Estimated by a model fitted to DFT

Within ML-r2SCAN+rVV10, an orthorhombic zirconium monosilicide (010)/orthorhombic sodium magnesium fluoride (010) stack (remark: this method failed a lab check: work of separation) is found to have a W_sep of 0.66 J/m².